V2C on diamond(001) by ML-r²SCAN with HSE06 band edges (remark: this method failed a lab check) => Schottky barrier Φn 3.92 eV
Ta₂Ni/InGaP₂(001) stack by ML-r²SCAN with HSE06 band edges (remark: this method failed a lab check) => Schottky barrier Φn 0.83 eV
Nb₃Ge/Cd₂SeTe(001) stack by ML-r²SCAN with HSE06 band edges (remark: this method failed a lab check) => Schottky barrier Φn 0.12 eV
PtBi/3C-SiC(110) stack by ML-r²SCAN with HSE06 band edges (remark: this method failed a lab check) => Schottky barrier Φn 0.75 eV
MgRh on InAlAs2(001) by ML-r²SCAN with HSE06 band edges (remark: this method failed a lab check) => Schottky barrier Φn 0.54 eV
Ti₃SiC₂/F-terminated diamond(111) stack by ML-r²SCAN with HSE06 band edges (remark: this method failed a lab check) => Schottky barrier Φn 1.07 eV
LaIr2 on In2AsP(110) by ML-r²SCAN with HSE06 band edges (remark: this method failed a lab check) => Schottky barrier Φn -0.15 eV
Pd₂Si/4H-SiC(0001) stack by ML-r²SCAN with HSE06 band edges (remark: this method failed a lab check) => Schottky barrier Φn 1.64 eV
Sc₂Pt/AlGaN₂(0001) stack by ML-r²SCAN with HSE06 band edges (remark: this method failed a lab check) => Schottky barrier Φn 1.07 eV
ZrGa on 6H-SiC(000-1) by ML-r²SCAN with HSE06 band edges (remark: this method failed a lab check) => Schottky barrier Φn 1.58 eV
RuSb/O-terminated diamond(111) stack by ML-r²SCAN with HSE06 band edges (remark: this method failed a lab check) => Schottky barrier Φn 4.01 eV
MoB/ZnO(101̄0) stack by ML-r²SCAN with HSE06 band edges (remark: this method failed a lab check) => Schottky barrier Φn -0.02 eV
YRh₅/β-Ga₂O₃(010) stack by ML-r²SCAN with HSE06 band edges (remark: this method failed a lab check) => Schottky barrier Φn 0.48 eV
Er₅Si₃/ZnO(0001̄) stack by ML-r²SCAN with HSE06 band edges (remark: this method failed a lab check; 4f levels left out) => Schottky barrier Φn -0.13 eV
TaCo₂Ga/BAs(001) stack by ML-r²SCAN with HSE06 band edges (remark: this method failed a lab check) => Schottky barrier Φn 1.27 eV
NiP/SiGe(110) stack by ML-r²SCAN with HSE06 band edges (remark: this method failed a lab check) => Schottky barrier Φn 0.70 eV
Nb₃Sn/AlP(110) stack by ML-r²SCAN with HSE06 band edges (remark: this method failed a lab check) => Schottky barrier Φn 0.62 eV
TaMoN on 3C-SiC(110) by ML-r²SCAN with HSE06 band edges (remark: this method failed a lab check) => Schottky barrier Φn 0.48 eV
LaPt₅/O-terminated diamond(001) stack by ML-r²SCAN with HSE06 band edges (remark: this method failed a lab check) => Schottky barrier Φn 3.66 eV
Nb4N5 on Ge(111) by ML-r²SCAN with HSE06 band edges (remark: this method failed a lab check) => Schottky barrier Φn 0.67 eV
ScNi₂/InP(001) stack by ML-r²SCAN with HSE06 band edges (remark: this method failed a lab check) => Schottky barrier Φn 0.15 eV
NbAl₃/AlGaAs₂(001) stack by ML-r²SCAN with HSE06 band edges (remark: this method failed a lab check) => Schottky barrier Φn 0.70 eV
TaPd₃/GaN(0001̄) stack by ML-r²SCAN with HSE06 band edges (remark: this method failed a lab check) => Schottky barrier Φn 1.20 eV
Au₃Cu/4H-SiC(0001̄) stack by ML-r²SCAN with HSE06 band edges (remark: this method failed a lab check) => Schottky barrier Φn 1.29 eV
CoPt/SiGe(001) stack by ML-r²SCAN with HSE06 band edges (remark: this method failed a lab check) => Schottky barrier Φn 0.78 eV
LuB₂/Si(001) stack, with segregated P by ML-r²SCAN with HSE06 band edges (remark: this method failed a lab check) => Schottky barrier Φn 0.28 eV
Fe on AlN(10-10) by ML-r²SCAN with HSE06 band edges (remark: this method failed a lab check) => Schottky barrier Φn 2.84 eV
Mg₂Er/diamond(001) stack by ML-r²SCAN with HSE06 band edges (remark: this method failed a lab check; 4f levels left out) => Schottky barrier Φn 4.35 eV
ReSi on 4H-SiC(000-1) by ML-r²SCAN with HSE06 band edges (remark: this method failed a lab check) => Schottky barrier Φn 1.56 eV
YGe/c-BN(110) stack by ML-r²SCAN with HSE06 band edges (remark: this method failed a lab check) => Schottky barrier Φn 2.59 eV
Be₄B/SiGe(001) stack by ML-r²SCAN with HSE06 band edges (remark: this method failed a lab check) => Schottky barrier Φn 0.62 eV
VN/ZnO(101̄0) stack by ML-r²SCAN with HSE06 band edges (remark: this method failed a lab check) => Schottky barrier Φn -0.07 eV